Task: estimate the ML-PBEsol result for Al3C2F (Cmcm).
Answer: E_f -0.8 eV per atom